K2O(111) covered by TaC(100) by ML-r2SCAN+rVV10 (remark: this method failed a lab check) -> work of separation 0.4 J/m²
Hf3VGaP6Pd7 in #63 by ML-r2SCAN -> formation energy -0.8 eV per atom